At the ML-PBEsol + SOC level, monoclinic ScP₂ [#12] shows a resistivity at 300 K of 41.4 μΩ cm.

At the ML-DFT-r2SCAN level, melt-quenched amorphous Te₀.₈₂Ba₀.₁₈Ox (remark: a learned potential made the glass) shows a static dielectric constant of 20.2.

At the ML-r2SCAN+rVV10 level, Al5As3P4S9 [P-1] shows a shear modulus of 18.7 GPa.

According to ML-r2SCAN with HSE06 band edges, Au on Ba's site in Ba2LiCa2AuO6 [Ima2] (in the growth that favours it most) (remark: further charges may be stable) has a formation energy with Fermi level in mid gap of 2.16 eV.

At the ML-HSE06 + SOC level, In0.25Ga0.75As/AlP0.8125Sb0.1875 on GaAs(001) (remark: this method failed a lab check) shows an electron barrier from the first layer into the second of 0.04 eV.

According to ML-DFT-r2SCAN, orthorhombic Cd₅Te₂H₁₂ [#52] has an energy of formation of -0.02 eV per atom.

At the ML-r2SCAN+rVV10 with HSE06 band edges level, P21/m MoTe2(001) on P-3m1 BaMg2Sb2(0001) (remark: this method failed a lab check) shows an electron barrier of 1.21 eV.

According to ML-DFT-r2SCAN, KRb3MoO5 [Cmce] has an electronic permittivity of 2.78.

At the ML-DFT-r2SCAN level, monoclinic Y₂MgZr₃N₆ [#12] shows an energy of formation of -1.82 eV per atom.

At the ML-r2SCAN+rVV10 level, a (130)-oriented surface of orthorhombic Ho₂Te₅ [#63] shows a work function of 4.75 eV.

According to ML-r2SCAN+rVV10, Tl(0001) deposited on Nb₂O₅(100) (remark: this method failed a lab check) has a work of separation of 0.53 J/m².

At the ML-DFT-r2SCAN level, a (001)-oriented surface of tetragonal Ir₃P₂ [#115] shows a surface energy of 1.41 J/m².

According to ML-r2SCAN+rVV10, monoclinic NaTl₂InI₄ [#10] has a mean electron mass of 0.32 electron masses.

At the ML-DFT-r2SCAN level, hexagonal Ta₉Nb₄C₇N₂ [#173] shows a predicted band gap of 0.00 eV.

At the ML-r2SCAN+rVV10 level, melt-quenched amorphous Zn₀.₅₁W₀.₂₂Ga₀.₁₄Sn₀.₁₃Ox (remark: a learned potential made the glass) shows a formation energy of -1.88 eV/atom.

At the ML-DFT-r2SCAN level, InBi on ZnO(000-1) shows an interface energy of 0.75 J/m².

According to ML-r2SCAN+rVV10 with HSE06 band edges, a bcc W(111) contact on FeGa₃(111), coincidence cell 2 (remark: this method failed a lab check) has an electron barrier of 0.30 eV.

At the ML-r2SCAN with HSE06 band edges level, the TaC–AlGaSb₂(001) interface (remark: this method failed a lab check) shows an electron barrier of 0.43 eV.

At the ML-r2SCAN+U level, monoclinic Mn₁₁Fe(TaO₄)₁₂ [#6] shows a mean electron mass of 4.3 electron masses.

According to ML-DFT-r2SCAN, a (100)-oriented surface of tetragonal Nb₅Se₄ [#87] has a work function of 3.92 eV.

At the ML-r2SCAN+D3 level, melt-quenched amorphous Te₀.₈Ga₀.₁Ge₀.₀₅Si₀.₀₅ (remark: a learned potential made the glass) shows a predicted gap without tail states of 0.95 eV.

At the ML-r2SCAN+rVV10 with HSE06 band edges level, Im-3m Ra(110) on Pm-3m PbTiO3(100) (remark: this method failed a lab check) shows an electron barrier of 0.08 eV.

At the ML-DFT-r2SCAN level, the Ni₅Ga₃–GaN(101̄0) interface shows an interface energy of 1.61 J/m².

According to ML-r2SCAN+rVV10 with HSE06 band edges, the Ba₂PdF₆(100)/Si₃Ge(210) [diamond structure (310)] heterojunction has a valence offset (film less substrate) of -2.87 eV.

According to ML-DFT-HSE06, orthorhombic AuLi₂AsS₄ [#31] has a predicted band gap of 2.28 eV.

At the ML-PBEsol + SOC level, TiIrPtAl [I-4m2] shows a resistivity at 300 K of 25.5 μΩ cm.

At the ML-r2SCAN+rVV10 level, the (101) surface of IrSiO4 [P21] shows a surface energy of 1.67 J/m².

At the ML-HSE06 + SOC level, In0.3125Ga0.6875As0.3125Sb0.6875/In0.1875Al0.25Ga0.5625As0.3125Sb0.6875 on InP(001) (remark: this method failed a lab check) shows an electron barrier from the first layer into the second of 0.31 eV.

At the ML-r2SCAN+rVV10 level, melt-quenched amorphous Si-La-B-O-N (cation ratio Si:La:B = 52:27:21, N/(N+O) = 0.24) (remark: a learned potential made the glass) shows a Young's modulus of 81 GPa.

According to ML-DFT-r2SCAN, orthorhombic NbFeSi₂ [#55] has a shear modulus of 122 GPa.

According to ML-DFT-r2SCAN, orthorhombic HLaSi(CN₂)₄ [#18] has a predicted band gap of 4.16 eV.

According to ML-r2SCAN+rVV10 with HSE06 band edges, an Ir₂Si(001) contact on SrTiO₃(110) (remark: this method failed a lab check) has an electron barrier of 0.22 eV.